crystal; symmetry; theory; cohesive energy [eV/atom]
trigonal Ba6Sr6Tm9Sn4; P-3m1, No. 164; ML-DFT-r2SCAN; 3.3